Ca3Si2P4 (P21/c), S on P's site, in the growth that favours it most by ML-r²SCAN+rVV10 with HSE06 band edges (remark: further charges may be stable) -> ΔHf (EF = E_VBM + Eg/2) 0.48 eV
SrY2HfO6 (R3), Sr(Y) center, in the growth regime where the defect forms most readily by ML-r²SCAN with HSE06 band edges (remark: further charges may be stable) -> ΔHf (EF = E_VBM + Eg/2) -0.27 eV
Zn4TeSe3 (R3m), N(Se) center, in the growth regime where the defect forms most readily by ML-r²SCAN+rVV10 with HSE06 band edges (remark: further charges may be stable) -> ΔHf (EF = E_VBM + Eg/2) 1.41 eV
Sb2Se3 (C2/m), C(Sb) center, in the growth regime where the defect forms most readily by ML-r²SCAN+rVV10 with HSE06 band edges (remark: further charges may be stable) -> ΔHf (EF = E_VBM + Eg/2) 2.62 eV
LaScS3 (P21/m), Ni(Sc) center, in the growth regime where the defect forms most readily by ML-r²SCAN+rVV10 with HSE06 band edges (remark: further charges may be stable) -> ΔHf (EF = E_VBM + Eg/2) 1.12 eV
PoO2 (Fm-3m), Nb(Po) center, in the growth regime where the defect forms most readily by ML-r²SCAN with HSE06 band edges (remark: further charges may be stable) -> ΔHf (EF = E_VBM + Eg/2) 0.05 eV
Hf2RhIrAs2 (Pm), interstitial H, in the growth that favours it most by ML-r²SCAN with HSE06 band edges (remark: further charges may be stable) -> ΔHf (EF = E_VBM + Eg/2) 1.39 eV
CaZnGe2O6 (C2/c), Ru(Ge) center, in the growth regime where the defect forms most readily by ML-r²SCAN with HSE06 band edges (remark: further charges may be stable) -> ΔHf (EF = E_VBM + Eg/2) 1.43 eV
ThSiSeS3 (C2), Si on Th's site, in the growth that favours it most by ML-r²SCAN with HSE06 band edges (remark: further charges may be stable) -> ΔHf (EF = E_VBM + Eg/2) 1.62 eV
AgCuGa2O4 (P-6m2), Mg(Cu) center, in the growth regime where the defect forms most readily by ML-r²SCAN with HSE06 band edges (remark: further charges may be stable) -> ΔHf (EF = E_VBM + Eg/2) 2.27 eV
Ga2Ge2O7 (Fd-3m), In(i) center by an ML model of the study of a defect (r²SCAN, against HSE06's band edges) (remark: further charges may be stable) -> defect formation energy (DFE) with EF at the center of the band gap, under defect-favoring growth conditions 2.89 eV
Ba5SnTe6 (C2/m), F on Te's site, in the growth that favours it most by ML-r²SCAN+rVV10 with HSE06 band edges (remark: further charges may be stable) -> ΔHf (EF = E_VBM + Eg/2) 1.44 eV